Rough figures, taken from calculations and perturbed at random.

Approximate r2SCAN | a germanium–oxygen defect pair (Ge_{Ga}–O_{i}) in β-Ga2O3 (C2/m) | binding energy (positive if they attract) (Ge_Ga(+1) + O_i(+1) → Ge_Ga–O_i(+2)) | -0.76 eV
The approximate HSE06 data give the binding energy (positive if they attract) (between neutral defects) for a carbon–carbon defect pair (C_{Si}–C_{Si}) in alpha-quartz SiO2 (remark: C_Si–C_Si(0) may not be converged) as -0.63 eV.
With approximate HSE06+SOC, the hole barrier from the first layer into the second for Si/Si0.71875Ge0.28125, pseudomorphic on Si0.75Ge0.25(001) is -0.36 eV.
Applied to In0.875Ga0.125As0.4375P0.5625/InAs0.6875P0.3125, pseudomorphic on InAs0.6875P0.3125(110), approximate HSE06+SOC gives the hole barrier from the first layer into the second as -0.17 eV.
We report the approximate r2SCAN with HSE06 band edges hole barrier for crystalline Ca/a-HfO2 (remark: a learned potential made the glass; doubtful) as 5.1 eV.
